A fitted model's guesses.

[an ML model of a dielectric-dependent hybrid + spin-orbit coupling] K0.5Ag0.5NbO3/Ba0.5Sr0.5Zr0.75Sn0.25O3 on Ba0.5Pb0.5ZrO3(001) (remark: this method failed a lab check): conduction band step from K0.5Ag0.5NbO3 to Ba0.5Sr0.5Zr0.75Sn0.25O3 = 2.50 eV
[an ML model of a dielectric-dependent hybrid + spin-orbit coupling] β-AlGaO3/β-Ga2O3 heterostructure on a (−201) β-Al0.5In0.25Ga1.25O3 substrate (remark: this method failed a lab check): conduction band step from β-AlGaO3 to β-Ga2O3 = -0.82 eV
[an ML model of a dielectric-dependent hybrid + spin-orbit coupling] BaHf0.75Ti0.25O3/LaLu0.75Y0.25O3 heterostructure on a (001) BiScO3 substrate (remark: this method failed a lab check): conduction band step from BaHf0.75Ti0.25O3 to LaLu0.75Y0.25O3 = 2.68 eV
[an ML model of a dielectric-dependent hybrid + spin-orbit coupling] β-Al0.25In0.25Ga1.5O3/β-AlGaO3 on β-AlGaO3(010) (remark: this method failed a lab check): conduction band step from β-Al0.25In0.25Ga1.5O3 to β-AlGaO3 = 1.22 eV
[an ML model of a dielectric-dependent hybrid + spin-orbit coupling] β-Al1.5Ga0.5O3/β-In0.25Ga1.75O3 heterostructure on a (−201) β-Ga2O3 substrate (remark: this method failed a lab check): conduction band step from β-Al1.5Ga0.5O3 to β-In0.25Ga1.75O3 = -1.26 eV
[an ML model of a dielectric-dependent hybrid + spin-orbit coupling] La0.5Y0.5Al0.5Sc0.5O3/AgNbO3 on LaAlO3(001) (remark: this method failed a lab check): conduction band step from La0.5Y0.5Al0.5Sc0.5O3 to AgNbO3 = -3.47 eV
[an ML model of a dielectric-dependent hybrid + spin-orbit coupling] BaTi0.75Ge0.25O3/CaSnO3 on Ba0.5Pb0.5Zr0.5Ti0.5O3(001) (remark: this method failed a lab check): conduction band step from BaTi0.75Ge0.25O3 to CaSnO3 = 0.35 eV
[an ML model of a dielectric-dependent hybrid + spin-orbit coupling] β-Al1.25In0.25Ga0.5O3/β-Al0.75Ga1.25O3 heterostructure on a (−201) β-Al1.5Ga0.5O3 substrate (remark: this method failed a lab check): conduction band step from β-Al1.25In0.25Ga0.5O3 to β-Al0.75Ga1.25O3 = -0.10 eV